Surrogate-model predictions

estimated HSE06 predicts that Si on O's site next to Ta on Hf's site in HfO2 [Pca21] (remark: shallow levels aren't counted) has a (5−/7−) defect level above the top of the valence band of 5.88 eV. surrogate HSE06 predicts that N on O's site next to interstitial F in rutile GeO2 [P42/mnm] (remark: shallow levels aren't counted) has a (+/0) defect level above the top of the valence band of 1.17 eV. estimated HSE06 gives the complex formed by a lanthanum substitutional on aluminum and a silver substitutional on aluminum (La_{Al}–Ag_{Al}) in alpha-aluminium oxide [#167] (remark: shallow levels aren't counted) a (2+/+) defect level above the top of the valence band of 0.25 eV. ML-HSE06 gives the complex formed by a gallium interstitial and a carbon substitutional on arsenic (Ga_{i}–C_{As}) in zincblende gallium(III) arsenide (remark: shallow levels aren't counted) a (2+/0) defect level above the top of the valence band of 0.61 eV. ML-HSE06 gives the complex formed by nickel in an interstitial position and a titanium substitutional on boron (Ni_{i}–Ti_{B}) in hexagonal boron nitride (remark: shallow levels aren't counted) a (0/−) defect level above the top of the valence band of 4.32 eV. estimated HSE06 predicts that the complex formed by fluorine in an interstitial position and a lithium substitutional on indium (F_{i}–Li_{In}) in bixbyite indium sesquioxide [#206] (remark: shallow levels aren't counted) has a (+/0) defect level above the top of the valence band of 0.61 eV. surrogate HSE06 gives the complex formed by copper in an interstitial position and a substitutional antimony impurity (Cu_{i}–Sb_{Si}) in diamond cubic elemental silicon [#227] (remark: shallow levels aren't counted) a (+/0) defect level above the top of the valence band of 0.89 eV. estimated HSE06 predicts that the complex formed by a tantalum substitutional on gallium and a niobium substitutional on gallium (Ta_{Ga}–Nb_{Ga}) in beta-gallia [#12] (remark: shallow levels aren't counted) has a (4+/3+) defect level above the top of the valence band of 2.15 eV. ML-estimated HSE06 predicts that In on La's site next to Sc on Al's site in rhombohedral LaAlO3 [R-3c] (remark: shallow levels aren't counted) has a (2+/+) defect level above the top of the valence band of 0.22 eV. ML-predicted HSE06 gives the complex formed by a rhenium substitutional on zinc and a lithium substitutional on zinc (Re_{Zn}–Li_{Zn}) in zincite (zinc(II) oxide) (remark: shallow levels aren't counted) a (+/0) defect level above the top of the valence band of 2.4 eV. ML-predicted HSE06 gives the complex formed by beryllium in an interstitial position and an arsenic substitutional on hafnium (Be_{i}–As_{Hf}) in ordered Hf0.5Zr0.5O2 [#7] (long-range-ordered alloy) (remark: shallow levels aren't counted) a (+/−) defect level above the top of the valence band of 4.22 eV. ML-estimated HSE06 predicts that the complex formed by sodium in an interstitial position and a carbon substitutional on oxygen (Na_{i}–C_{O}) in monoclinic zirconium oxide (remark: shallow levels aren't counted) has a (4+/−) defect level above the top of the valence band of 2.73 eV.